Predictions of a model fitted to DFT for known or invented materials (not calculations).

Calculations on I_Te in Ge8Te7Se in R3m with ML-hybrid DFT (HSE06) (remark: further charges may be stable) yield a (0/1-) acceptor level above the valence band of 0.64 eV.
Calculations on amorphous tellurium tantalum yttrium oxynitride (Ta/(Te+Ta+Y) = 0.29, Y/(Te+Ta+Y) = 0.07, N/(N+O) = 0.36) with ML-DFT (r2SCAN) (remark: a learned potential made the glass) yield a formation energy per atom (ΔE_f) of -1.50 eV/atom.